Task: estimate the ML-r²SCAN+rVV10 result for monoclinic C7H6N2Nb (space group #11).
Answer: F_vib(100 K) 199.3 meV/atom

Task: estimate the ML-r2SCAN result for α-CaSiN2.
Answer: F_vib(100 K) 86.0 meV/atom

Q: What does ML-r²SCAN+rVV10 give for Sr6Tl10Sn4S9O6 (space group C2/c)?
A: The F_vib(100 K) is 20.5 meV/atom.

Task: estimate the ML-r²SCAN+U result for rhombohedral CaNi2(AsO4)2 (space group #148).
Answer: F_vib(100 K) 69.5 meV/atom

Task: estimate the ML-r2SCAN result for orthorhombic VOF3 (space group #29).
Answer: F_vib(100 K) 65.1 meV/atom

Q: What does ML-r2SCAN give for trigonal Li3Mn3Cu2Ru2 (space group #147)?
A: The F_vib(100 K) is 36.9 meV/atom.

Q: What does ML-r2SCAN give for tetragonal SnV4S8 (space group #121)?
A: The F_vib(100 K) is 42.8 meV/atom.

Task: estimate the ML-r2SCAN result for rhombohedral SnPtF6 (space group #148).
Answer: F_vib(100 K) 46.3 meV/atom

Q: What does ML-r2SCAN give for monoclinic InAl2N3 (space group #9)?
A: The F_vib(100 K) is 85.7 meV/atom.

Task: estimate the ML-r²SCAN+rVV10 result for RuOBr2 (space group Immm).
Answer: F_vib(100 K) 41.2 meV/atom

Q: What does ML-r2SCAN give for Tm3InN (space group Pm-3m)?
A: The F_vib(100 K) is 26.8 meV/atom.

Q: What does ML-r2SCAN give for hexagonal Zn3Ta (space group #182)?
A: The F_vib(100 K) is 23.8 meV/atom.

Q: What does ML-r2SCAN give for BeLaF5 (space group P-1)?
A: The F_vib(100 K) is 57.5 meV/atom.

Q: What does ML-r2SCAN give for monoclinic La2ZnTe4 (space group #14)?
A: The F_vib(100 K) is 9.2 meV/atom.

Task: estimate the ML-r2SCAN result for monoclinic SrCa7Zr8O24 (space group #4).
Answer: F_vib(100 K) 58.6 meV/atom

Task: estimate the ML-r2SCAN result for tetragonal GeBi9Sb3Pt2 (space group #79).
Answer: F_vib(100 K) 4.2 meV/atom

Task: estimate the ML-r2SCAN result for hexagonal ZnTcN2 (space group #186).
Answer: F_vib(100 K) 66.4 meV/atom

Task: estimate the ML-r2SCAN result for AgAlO2 (space group I-42d).
Answer: F_vib(100 K) 64.4 meV/atom

Q: What does ML-r2SCAN give for tetragonal YGa3Rh2 (space group #139)?
A: The F_vib(100 K) is 23.0 meV/atom.

Q: What does ML-r2SCAN give for Ti2ZnCu2SnSe7O2 (space group P3m1)?
A: The F_vib(100 K) is 29.9 meV/atom.

Q: What does ML-r2SCAN give for Cu2Au2TiS4 (space group P3)?
A: The F_vib(100 K) is 27.5 meV/atom.

Task: estimate the ML-r2SCAN result for triclinic Ni3SbAs2Au6S9 (space group #2).
Answer: F_vib(100 K) 27.5 meV/atom

Q: What does ML-r2SCAN give for monoclinic BaIrCu2 (space group #8)?
A: The F_vib(100 K) is 15.8 meV/atom.

Q: What does ML-r2SCAN give for Ba2OF2 (space group P42/nmc)?
A: The F_vib(100 K) is 28.0 meV/atom.